Surrogate-model predictions

{"compound": "vanadium diboride (10-11) [P6/mmm] deposited on calcium bromide (100) [Pnnm]", "method": "ML-predicted r²SCAN+rVV10", "remark": "this method failed a lab check: work of separation", "work of separation [J m-2]": 0.35}
{"compound": "silicon (100) [Fd-3m] deposited on zinc tin phosphide (100) [I-42d]", "method": "ML-predicted r²SCAN+rVV10", "work of separation [J m-2]": 1.55}
{"compound": "nickel carbide (10-14) [R-3c] deposited on tungsten (110) [Im-3m]", "method": "ML-predicted r²SCAN+rVV10", "work of separation [J m-2]": 4.93}
{"compound": "Pmmn TaNi3(001) on P6/mmm CoSn(20-21)", "method": "ML-predicted r²SCAN+rVV10", "work of separation [J m-2]": 3.35}
{"compound": "lead titanate (100) [Pm-3m] deposited on Sm2O2Te (102) [I4/mmm]", "method": "ML-predicted r²SCAN+rVV10", "work of separation [J m-2]": 1.76}
{"compound": "P63/mmc RhTe(10-10) on Fm-3m Au(100)", "method": "ML-predicted r²SCAN+rVV10", "work of separation [J m-2]": 1.27}
{"compound": "Pm-3m LaPb3(100) on Pnma TiSi(110)", "method": "ML-predicted r²SCAN+rVV10", "work of separation [J m-2]": 1.75}
{"compound": "scandium monoselenide (100) [Fm-3m] deposited on La2BiO2 (101) [I4/mmm]", "method": "ML-predicted r²SCAN+rVV10", "work of separation [J m-2]": 1.19}
{"compound": "LaGa2 (0001) [P6/mmm] deposited on CuAu (101) [P4/mmm]", "method": "ML-predicted r²SCAN+rVV10", "work of separation [J m-2]": 2.57}
{"compound": "Li(110) on WSi2(001) (molybdenum disilicide structure)", "method": "ML-predicted r²SCAN+rVV10", "remark": "this method has passed no lab check, and failed one on pairs that react", "work of separation [J m-2]": 2.39}
{"compound": "cobalt (10-11) [P63/mmc] deposited on Ti2AlN (0001) [P63/mmc]", "method": "ML-predicted r²SCAN+rVV10", "work of separation [J m-2]": 5.19}
{"compound": "tantalum carbide (100) [Fm-3m] deposited on magnesium tetraboride (101) [Pnma]", "method": "ML-predicted r²SCAN+rVV10", "remark": "this method failed a lab check: work of separation", "work of separation [J m-2]": 2.2}
{"compound": "tantalum oxynitride (100) [P21/c] deposited on rubidium hexachloroplatinate (111) [Fm-3m]", "method": "ML-predicted r²SCAN+rVV10", "work of separation [J m-2]": 0.28}
{"compound": "Ti3InN (110) [Pm-3m] deposited on hafnium (0001) [P63/mmc]", "method": "ML-predicted r²SCAN+rVV10", "work of separation [J m-2]": 3.8}
{"compound": "niobium (110) [Im-3m] deposited on InGaSb2 (100) [P-4m2] [zincblende (110)]", "method": "ML-predicted r²SCAN+rVV10", "remark": "this method failed a lab check: work of separation", "work of separation [J m-2]": 2.4}
{"compound": "copper gallium sulfide (101) [I-42d] deposited on SrZn2P2 (10-11) [P-3m1]", "method": "ML-predicted r²SCAN+rVV10", "work of separation [J m-2]": 0.7}
{"compound": "nickel (001)/B-terminated ditantalum boride (001)", "method": "ML-predicted r²SCAN+rVV10", "remark": "this method has passed no lab check, and failed one on pairs that react", "work of separation [J m-2]": 4.92}
{"compound": "zinc selenide (111)B [F-43m] deposited on lanthanum oxide (0001) [P-3m1]", "method": "ML-predicted r²SCAN+rVV10", "work of separation [J m-2]": 0.61}
{"compound": "trinickel silicide (110) [Pm-3m] deposited on YPd3 (100) [Pm-3m]", "method": "ML-predicted r²SCAN+rVV10", "work of separation [J m-2]": 3.61}
{"compound": "Imma BaAg2(112) on Fd-3m TiW(100) [bcc (100)]", "method": "ML-predicted r²SCAN+rVV10", "work of separation [J m-2]": 2.05}
{"compound": "Im-3m Fe(100) on Cmcm Y3Ge4(001)", "method": "ML-predicted r²SCAN+rVV10", "work of separation [J m-2]": 2.9}
{"compound": "Ce(001) on Mo-ended MoB2(0001) (rhombohedral MoB2 structure)", "method": "ML-predicted r²SCAN+rVV10", "remark": "this method has passed no lab check, and failed one on pairs that react", "work of separation [J m-2]": 3.22}
{"compound": "Pd2B (110) [Pnnm] deposited on V3B4 (001) [Immm]", "method": "ML-predicted r²SCAN+rVV10", "work of separation [J m-2]": 3.63}
{"compound": "cadmium selenide (110) [F-43m] deposited on silicon diselenide (010) [Ibam]", "method": "ML-predicted r²SCAN+rVV10", "work of separation [J m-2]": 0.19}
{"compound": "niobium (110)/Al-terminated aluminum diboride (0001)", "method": "ML-predicted r²SCAN+rVV10", "remark": "this method has passed no lab check, and failed one on pairs that react", "work of separation [J m-2]": 4.14}
{"compound": "cobalt sulfarsenide (010) [Pca21] deposited on Ga2AsP (001) [P-4m2] [zincblende (100)]", "method": "ML-predicted r²SCAN+rVV10", "work of separation [J m-2]": 1.13}
{"compound": "La(001) on SiO2(110) (rutile structure)", "method": "ML-predicted r²SCAN+rVV10", "remark": "this method failed a lab check: a work of adhesion's change between two substrates", "work of separation [J m-2]": 1.71}
{"compound": "radium (110) [Im-3m] deposited on cadmium telluride (110) [F-43m]", "method": "ML-predicted r²SCAN+rVV10", "remark": "this method failed a lab check: work of separation", "work of separation [J m-2]": 1.06}
{"compound": "SrSn (001) [Cmcm] deposited on potassium selenide (111) [Fm-3m]", "method": "ML-predicted r²SCAN+rVV10", "remark": "this method failed a lab check: work of separation", "work of separation [J m-2]": 0.42}
{"compound": "Cmcm NiB(111) on R-3m RbLuS2(10-11)", "method": "ML-predicted r²SCAN+rVV10", "remark": "this method failed a lab check: work of separation", "work of separation [J m-2]": 0.47}
{"compound": "niobium diarsenide (001) [C2/m] deposited on gallium oxide (01-12) [R-3c]", "method": "ML-predicted r²SCAN+rVV10", "remark": "this method failed a lab check: work of separation", "work of separation [J m-2]": 2.09}
{"compound": "beryllium selenide (100) [F-43m] deposited on indium(I) bromide (010) [Cmcm]", "method": "ML-predicted r²SCAN+rVV10", "work of separation [J m-2]": 0.45}